Rough figures, taken from calculations and perturbed at random

Task: estimate the approximate HSE06 result for the V_S defect in the first coordination shell of substitutional N on the S site in bulk 2H-MoS2.
Answer: charge transition level (0/-1) below the conduction band minimum 0.81 eV

Q: What does approximate HSE06 give for Cd on Ga's site next to a vacancy of Ga in wurtzite GaN (P63mc) (remark: Cd_Ga–v_Ga(-4) may not be converged; Cd_Ga–v_Ga can rearrange into a lower defect)?
A: The ε(-3/-4) measured down from the conduction band edge is -0.02 eV.

Q: What does approximate HSE06 give for the Ge_Al-N_i pair in wurtzite AlN (P63mc)?
A: The ε(+2/+1) measured down from the conduction band edge is 4.19 eV.

Task: estimate the approximate HSE06 result for a V_Ca vacancy paired with interstitial hydrogen in fluorite CaF2.
Answer: 0/-1 thermodynamic level below the CBM 8.3 eV

Task: estimate the approximate HSE06 result for the V_O defect paired with the O vacancy at nearest-neighbour distance in polar orthorhombic HfO2 (Pca21).
Answer: depth of the +4/+2 level below the CBM 2.62 eV

Q: What does approximate HSE06 give for an oxygen interstitial beside a hafnium atom occupying an aluminum site in α-Al2O3 (remark: the host may rearrange around Hf_Al–O_i(-2))?
A: The ε(-1/-2) measured down from the conduction band edge is 0.59 eV.

Task: estimate the approximate HSE06 result for a nearest-neighbor pair of a V_Ga vacancy and Mg in place of one Ga atom in zinc-blende GaP (F-43m) (remark: Mg_Ga–v_Ga(0) can rearrange into a lower defect; Mg_Ga–v_Ga(-1) can rearrange into a lower defect; Mg_Ga–v_Ga can rearrange into a lower defect).
Answer: charge transition level (0/-1) below the conduction band minimum 2.11 eV

Task: estimate the approximate HSE06 result for a complex of a tantalum atom occupying a hafnium site and yttrium at a hafnium site in HfZrO4 (Pc) (an ordered alloy) (remark: some electrons of Ta_Hf–Y_Hf(-4) may be the host's own; some electrons of Ta_Hf–Y_Hf(-5) may be the host's own; Ta_Hf–Y_Hf(-5) may not be converged).
Answer: -4/-5 transition level relative to the CBM (downward) -0.35 eV